Surrogate-model predictions

{"compound": "NbB2 (10-11)/InTaO4 (110) interface", "method": "ML-r²SCAN+rVV10", "remark": "this method failed a lab check: work of separation", "interfacial work of separation [J m⁻²]": 1.5}
{"compound": "P (010)/Si (110) interface", "method": "ML-r²SCAN+rVV10", "interfacial work of separation [J m⁻²]": 0.8}
{"compound": "V3B2 (201)/PbS (110) interface", "method": "ML-r²SCAN+rVV10", "remark": "this method failed a lab check: work of separation", "interfacial work of separation [J m⁻²]": 2.5}
{"compound": "NiSi2 (111)/Pt3Sn (111) interface", "method": "ML-r²SCAN+rVV10", "remark": "this method has passed no lab check, and failed one on pairs that react", "interfacial work of separation [J m⁻²]": 3.1}
{"compound": "NbC (110)/Ce (001) interface", "method": "ML-r²SCAN+rVV10", "remark": "this method has passed no lab check, and failed one on pairs that react", "interfacial work of separation [J m⁻²]": 4.1}
{"compound": "Rh (111)/CuAl (001) interface", "method": "ML-r²SCAN+rVV10", "interfacial work of separation [J m⁻²]": 4.3}
{"compound": "Al(111) on RuB2(210) (ruthenium diboride structure)", "method": "ML-r²SCAN+rVV10", "remark": "this method has passed no lab check, and failed one on pairs that react", "interfacial work of separation [J m⁻²]": 2.7}
{"compound": "ThSe (100)/ScVO4 (110) interface", "method": "ML-r²SCAN+rVV10", "remark": "this method failed a lab check: work of separation", "interfacial work of separation [J m⁻²]": 1.7}